Estimates for ideal, clean interfaces

[estimated r2SCAN+rVV10] Pt3Sn(111) in contact with scheelite-structured LiYF4(101) (remark: this method failed a lab check: a work of adhesion's change between two substrates): work of separation = 0.5 J m⁻²
[estimated r2SCAN+rVV10] Pm-3m YbIn(111) on P-3c1 Mg4Nb2O9(0001) (remark: this method failed a lab check: work of separation): work of separation = 1.8 J m⁻²